Estimated by a model fitted to DFT

At the surrogate r2SCAN+rVV10 level, Gd2BiO2 (001)/Pd4Se (001) shows an interfacial work of separation of 3.7 J m⁻². According to surrogate r2SCAN+rVV10, Ru2B3 (10-10)/CsBr (110) (remark: this method failed a lab check: work of separation) has an interfacial work of separation of 0.6 J m⁻². At the surrogate r2SCAN+rVV10 level, NiSb (10-11)/SrS2 (100) (remark: this method failed a lab check: work of separation) shows an interfacial work of separation of 1.6 J m⁻². According to surrogate r2SCAN+rVV10, AgCu2PS4 (010)/ZnCl2 (100) has an interfacial work of separation of 0.6 J m⁻². According to surrogate r2SCAN+rVV10, Nb3Ge (111)/ε-GaSe (0001) (remark: this method failed a lab check: work of separation) has an interfacial work of separation of 1.4 J m⁻². According to surrogate r2SCAN+rVV10, P63/mmc Lu(10-10) on P63/mcm Nb5N6(10-12) has an interfacial work of separation of 4.1 J m⁻². According to surrogate r2SCAN+rVV10, the Y (0001)/ZrO2 (111) (baddeleyite type) interface (remark: this method failed a lab check: a work of adhesion's change between two substrates) has an interfacial work of separation of 1.9 J m⁻². At the surrogate r2SCAN+rVV10 level, LaPt2 (110)/Zr3Si (110) shows an interfacial work of separation of 3.8 J m⁻². According to surrogate r2SCAN+rVV10, TaSi2 (10-10)/ZnSnAs2 (110) (remark: this method failed a lab check: work of separation) has an interfacial work of separation of 1.8 J m⁻². At the surrogate r2SCAN+rVV10 level, CuScO2 (11-20)/GaAs (100) shows an interfacial work of separation of 1.1 J m⁻². According to surrogate r2SCAN+rVV10, Po (100)/Y3TaO7 (010) (remark: this method failed a lab check: work of separation) has an interfacial work of separation of 0.5 J m⁻². According to surrogate r2SCAN+rVV10, NiSb (0001)/trigonal La2O3 (0001) (remark: this method failed a lab check: work of separation) has an interfacial work of separation of 2.2 J m⁻².